Estimated by a model fitted to DFT

Calculations on dititanium oxide (01$\bar{1}$1)/Ta$_{3}$B$_{2}$(100) with ML-predicted r2SCAN+rVV10 yield an interfacial work of separation of 3.72 J/m^2.